Rough figures, taken from calculations and perturbed at random

Within approximate HSE06, Se on As's site next to Sn on Ga's site in zinc-blende GaAs is found to have a binding energy at E_F = mid-gap of -0.8 eV.

The Mn_Ga-Zn_Ga complex in wurtzite GaN [P63mc] was studied in approximate HSE06, where its fixed-charge binding energy (q = 0) equals 0.95 eV.

Within approximate HSE06, F on the O site paired with a Zn atom occupying an Al site in α-Al2O3 is found to have a binding energy (Fermi level at mid-gap) of 0.93 eV.

The S_Si-V_Si pair in diamond cubic Si was studied in approximate HSE06, where its binding energy in the neutral charge state equals 3.01 eV.

Within approximate HSE06, a complex of substitutional C on the Ge site and the Si_Ge substitutional defect at nearest-neighbour separation in germanium is found to have a fixed-charge binding energy (q = 0) of 0.32 eV.

Within approximate HSE06, the Al_Zr-Sr_Zr complex in monoclinic ZrO2 (remark: the host may rearrange around Al_Zr–Sr_Zr(0); the host may rearrange around Sr_Zr(0)) is found to have a binding energy of the 0 complex of 1.32 eV.

The Mg_Hf-Si_Hf pair in Hf0.5Zr0.5O2 in hafnia's polar orthorhombic form, with Hf and Zr in alternate (001) planes was studied in approximate HSE06 (remark: the host may rearrange around Mg_Hf–Si_Hf(0)), where its reaction energy gain for Mg_Hf(-1) + Si_Hf(+1) → Mg_Hf–Si_Hf(0) equals 1.57 eV.

Within approximate HSE06, a vacant La site next to substitutional Ca on the La site in rhombohedral LaAlO3 [R-3c] (remark: the host may rearrange around Ca_La–v_La(0)) is found to have a binding energy of the neutral pair of 1.22 eV.

C substituting for B directly beside O on the N sublattice in cubic BN was studied in approximate HSE06, where its energy lowering upon pairing, C_B(+1) + O_N(+1) → C_B–O_N(+2) equals -1.93 eV.

S on the O site paired with a missing O atom in α-quartz SiO2 [P3221] was studied in approximate HSE06, where its binding energy (positive if they attract) (Fermi level at mid-gap) equals 0.17 eV.

Within approximate HSE06, O on the N site beside Li substituting for Al in wurtzite AlN is found to have a binding energy (positive if they attract) (Fermi level at mid-gap) of 1.99 eV.

Ti substituting for Hf paired with substitutional Zr on the Hf site at nearest-neighbour distance in monoclinic HfO2 was studied in approximate HSE06, where its charge-conserving binding energy for Ti_Hf(-2) + Zr_Hf(0) → Ti_Hf–Zr_Hf(-2) equals 0.19 eV.

Within approximate HSE06, the Cd vacancy beside substitutional Na on the Cd sublattice in cubic CdTe is found to have a binding energy of the -1 complex of 0.55 eV.

A complex of F in place of one O atom and a Hf_In substitution in bixbyite In2O3 [Ia-3] was studied in approximate HSE06, where its neutral binding energy equals -0.51 eV.

B on C's site next to S on C's site in 4H-SiC [P63mc] was studied in approximate HSE06, where its binding energy (positive if they attract) (B_C(-1) + S_C(0) → B_C–S_C(-1)) equals 0.13 eV.

Substitutional O on the N site immediately neighbouring a single N vacancy in β-Si3N4 was studied in approximate HSE06 (remark: the host may rearrange around O_N(0)), where its complex binding energy, O_N(0) + v_N(-1) → O_N–v_N(-1) equals 1.9 eV.